These calculated values have been blurred a little, so none is exact.

For the binding energy (positive if they attract) (F_O(+1) + Ga_Mg(-1) → F_O–Ga_Mg(0)) for a F–Ga defect pair ($\mathrm{F_{O}}$–$\mathrm{Ga_{Mg}}$) in MgO (Fm$\bar{3}$m, #225), the approximate PBE0 value is about 1.12 eV.
Result for a Cl–N defect pair ($\mathrm{Cl_{O}}$–$\mathrm{N_{O}}$) in baddeleyite (ZrO$_{2}$) (remark: Cl_O–N_O(+6) may not be converged; Cl_O–N_O(+5) may not be converged), approximate HSE06 hybrid DFT level, transition level below conduction band (+6/+5): 4.4 eV.
For the tetragonal HgCdTe$_{2}$ (001) [zincblende (100)]/orthorhombic RuAs$_{2}$ (101) heterojunction, we find the approximate r2SCAN+rVV10 with HSE06 band edges valence offset (film less substrate) to be about -0.4 eV.
For Li in an interfacial interstitial site of the GaAs/Ge(110) heterostructure (1.46×10¹⁴ atoms/cm²), the segregation energy (from the interior of Ge) expected from approximate HSE06 hybrid DFT is about -0.03 eV.
Property: work of separation; system: Amm2 BaTiO3(100) on I4/mmm Ca4As2O(001); approximate r2SCAN+rVV10 value: about 2.1 J/m².
The entry for a C–P defect pair ($\mathrm{C_{Ge}}$–$\mathrm{P_{Ge}}$) in diamond-cubic Ge records the approximate r2SCAN meta-GGA lowest energy found relative to the nearest pair (charge +1, 4.01 Å apart) as -0.2 eV.
For a system consisting of N on O's site next to Y on Ti's site in anatase TiO2 (I41/amd) (remark: N_O–Y_Ti(+4) has rearranged away from the named sites; N_O–Y_Ti(+4) may not be converged; the host may rearrange around N_O–Y_Ti(+4)), the approximate r2SCAN meta-GGA metastable transition level above valence band (+4/+3) is 1.04 eV.
In approximate HSE06 hybrid DFT, the valence band offset (In0.5Al0.5As less InP) associated with the In$_{0.5}$Al$_{0.5}$As/InP(001) interface is about 0.20 eV.
Modelling a Ta–O defect pair ($\mathrm{Ta_{Hf}}$–$\mathrm{O_{i}}$) in ordered Hf$_{0.5}$Zr$_{0.5}$O$_{2}$ (Pc, #7, atomically ordered alloy) (remark: the host may rearrange around Ta_Hf–O_i(-3)) with approximate r2SCAN meta-GGA, one finds that the transition level above valence band (-2/-3) is 3.94 eV.
Here the segregation energy (from the interior of Si0.5Ge0.5) for H in an interfacial interstitial site of the Si$_{0.5}$Ge$_{0.5}$/Si(110) heterostructure (1.19×10¹⁴ atoms/cm²) (remark: the alloy is an ordered stand-in) is given by approximate HSE06 hybrid DFT as about 0.02 eV.
Method: approximate HSE06 hybrid DFT; property: segregation energy (from the interior of GaN); structure: Bi_N at the Al$_{0.25}$Ga$_{0.75}$N/GaN(0001) interface (2.85×10¹⁴ atoms/cm²); value: 0.01 eV.
